Surrogate-model predictions

According to ML-predicted r2SCAN+rVV10, tetragonal NbP(101)/hexagonal Mo2GaC(10-10) has a work of separation of 2.46 J/m².
According to ML-predicted r2SCAN+rVV10, cubic YIr2(110)/cubic PtSn2(110) has a work of separation of 2.91 J/m².
At the ML-predicted r2SCAN+rVV10 level, tetragonal V3B2(201)/cubic Y2C3(110) shows a work of separation of 2.91 J/m².
At the ML-predicted r2SCAN+rVV10 level, P41212 SiO2(001) on P2/c ScNbO4(010) shows a work of separation of 2.7 J/m².
According to ML-predicted r2SCAN+rVV10, hexagonal BN(0001)/rhombohedral Bi4Te3(01-15) has a work of separation of 0.27 J/m².
At the ML-predicted r2SCAN+rVV10 level, tetragonal Ta5Si3(110)/cubic Fe(110) shows a work of separation of 4.42 J/m².
According to ML-predicted r2SCAN+rVV10, P63/mmc Re(10-10) on P42/mnm FeF2(101) (remark: this method failed a lab check: work of separation) has a work of separation of 1.8 J/m².
According to ML-predicted r2SCAN+rVV10, P4/nmm LaOCl(001) on R-3m NaErS2(10-14) has a work of separation of 0.63 J/m².
At the ML-predicted r2SCAN+rVV10 level, BaO-ended BaSnO3(001) with a Pb(001) overlayer (remark: this method failed a lab check: a work of adhesion's change between two substrates) shows a work of separation of 0.52 J/m².
At the ML-predicted r2SCAN+rVV10 level, orthorhombic TaB(010)/hexagonal Pd2Si(0001) shows a work of separation of 4.68 J/m².
At the ML-predicted r2SCAN+rVV10 level, cubic YbIn(111)/tetragonal In(101) shows a work of separation of 1.66 J/m².
According to ML-predicted r2SCAN+rVV10, cubic PaIr3(100)/cubic ThTe(110) has a work of separation of 3.75 J/m².
At the ML-predicted r2SCAN+rVV10 level, Pm-3m CoGa(111) on P-3m1 PdTe2(0001) shows a work of separation of 2.68 J/m².
According to ML-predicted r2SCAN+rVV10, rhombohedral KNdTe2(10-14)/monoclinic TiS3(10-1) has a work of separation of 0.58 J/m².
According to ML-predicted r2SCAN+rVV10, cubic Pb(100)/rhombohedral Ni3Se2(10-11) has a work of separation of 0.87 J/m².
At the ML-predicted r2SCAN+rVV10 level, Im-3m Mo(100) on Pnma CaZrO3(001) (remark: this method failed a lab check: work of separation) shows a work of separation of 2.34 J/m².